# ML estimates for materials that may not exist

Ni<sub>2</sub>Ag<sub>3</sub>Pt<sub>4</sub> (P-3m1, No. 164)
functional: ML-r2SCAN meta-GGA
cohesive energy of the solid: 4.57 eV atom⁻¹

La<sub>3</sub>Cu<sub>6</sub>Ga<sub>5</sub> (Immm, No. 71)
functional: ML-r2SCAN meta-GGA
cohesive energy of the solid: 3.93 eV atom⁻¹

Cu<sub>3</sub>Te<sub>2</sub>S (Imm2, No. 44)
functional: ML-r2SCAN+rVV10
cohesive energy of the solid: 3.50 eV atom⁻¹

NaAgGa<sub>2</sub>Se<sub>4</sub> (I-4, No. 82)
functional: ML-r2SCAN meta-GGA
cohesive energy of the solid: 3.21 eV atom⁻¹

Ca<sub>2</sub>RhCu<sub>2</sub> (C2/c, No. 15)
functional: ML-r2SCAN meta-GGA
cohesive energy of the solid: 3.72 eV atom⁻¹

Cs<sub>3</sub>In<sub>2</sub>C<sub>4</sub>N<sub>4</sub> (P3m1, No. 156)
functional: ML-r2SCAN+rVV10
cohesive energy of the solid: 4.96 eV atom⁻¹

ZnNiSn<sub>2</sub>Se (P-6m2, No. 187)
functional: ML-r2SCAN meta-GGA
cohesive energy of the solid: 3.21 eV atom⁻¹

Na<sub>3</sub>Li<sub>3</sub>BeO<sub>4</sub> (P6<sub>3</sub>mc, No. 186)
functional: ML-r2SCAN+rVV10
cohesive energy of the solid: 4.09 eV atom⁻¹

ScMn<sub>3</sub>B<sub>4</sub>Pd<sub>12</sub> (Pm-3m, No. 221)
functional: ML-r2SCAN meta-GGA
cohesive energy of the solid: 4.82 eV atom⁻¹

Y<sub>3</sub>Pd<sub>3</sub>Ga<sub>8</sub> (C2/m, No. 12)
functional: ML-r2SCAN meta-GGA
cohesive energy of the solid: 4.13 eV atom⁻¹

Ca<sub>6</sub>GaPd<sub>2</sub>Rh<sub>4</sub> (P4<sub>2</sub>/mcm, No. 132)
functional: ML-r2SCAN meta-GGA
cohesive energy of the solid: 3.97 eV atom⁻¹

MnNiRuMg (F-43m)
functional: ML-r2SCAN meta-GGA
cohesive energy of the solid: 4.17 eV atom⁻¹

Au<sub>2</sub>MnO<sub>6</sub> (C2/m, No. 12)
functional: ML-r2SCAN+rVV10
cohesive energy of the solid: 3.74 eV atom⁻¹

CaLuCuTe<sub>3</sub> (Cmcm, No. 63)
functional: ML-r2SCAN+rVV10
cohesive energy of the solid: 4.36 eV atom⁻¹

TmIn (Pm-3m, No. 221)
functional: ML-r2SCAN+rVV10
cohesive energy of the solid: 4.14 eV atom⁻¹

Ta<sub>6</sub>NiAu (Pm-3, No. 200)
functional: ML-r2SCAN meta-GGA
cohesive energy of the solid: 7.07 eV atom⁻¹

Nb3N4C2 (Cmcm)
functional: ML-r2SCAN meta-GGA
cohesive energy of the solid: 6.69 eV atom⁻¹

Mg8Sr16Zn7MoSe32 (C2)
functional: ML-r2SCAN+rVV10
cohesive energy of the solid: 4.03 eV atom⁻¹

Sr<sub>5</sub>Mg<sub>4</sub>Ag (P4/mmm, No. 123)
functional: ML-r2SCAN meta-GGA
cohesive energy of the solid: 1.92 eV atom⁻¹

Mo<sub>5</sub>Rh<sub>3</sub> (Cmmm, No. 65)
functional: ML-r2SCAN meta-GGA
cohesive energy of the solid: 5.67 eV atom⁻¹

BaAlGeN<sub>3</sub> (I-42d, No. 122)
functional: ML-r2SCAN meta-GGA
cohesive energy of the solid: 4.87 eV atom⁻¹

AsNTe (Cmce)
functional: ML-r2SCAN+rVV10
cohesive energy of the solid: 3.14 eV atom⁻¹

Ca<sub>3</sub>LaGa<sub>4</sub> (P4/mmm, No. 123)
functional: ML-r2SCAN meta-GGA
cohesive energy of the solid: 3.18 eV atom⁻¹

YAuBi (P63mc)
functional: ML-r2SCAN+rVV10
cohesive energy of the solid: 4.30 eV atom⁻¹

ordered Zr<sub>0.5</sub>Ti<sub>0.5</sub>Te<sub>2</sub> (I-4, No. 82)
functional: ML-r2SCAN meta-GGA
cohesive energy of the solid: 4.11 eV atom⁻¹

Ca<sub>2</sub>Rh<sub>3</sub>P (R-3m, No. 166)
functional: ML-r2SCAN meta-GGA
cohesive energy of the solid: 4.81 eV atom⁻¹

BaAg<sub>2</sub>Al<sub>5</sub> (Immm, No. 71)
functional: ML-r2SCAN meta-GGA
cohesive energy of the solid: 3.39 eV atom⁻¹

Zr<sub>3</sub>Ge<sub>2</sub>AuNS<sub>2</sub> (P4/nmm, No. 129)
functional: ML-r2SCAN meta-GGA
cohesive energy of the solid: 5.54 eV atom⁻¹

Ce<sub>2</sub>YbAlBr<sub>3</sub> (P4/mmm, No. 123)
functional: ML-r2SCAN+rVV10
cohesive energy of the solid: 4.21 eV atom⁻¹

BaAl2Cd2 (I4/mmm)
functional: ML-r2SCAN meta-GGA
cohesive energy of the solid: 2.53 eV atom⁻¹

Y<sub>4</sub>HoTe<sub>4</sub> (P-3m1, No. 164)
functional: ML-r2SCAN+rVV10
cohesive energy of the solid: 4.98 eV atom⁻¹

Ta<sub>5</sub>Ge<sub>3</sub> (I4/mcm, No. 140)
functional: ML-r2SCAN meta-GGA
cohesive energy of the solid: 6.85 eV atom⁻¹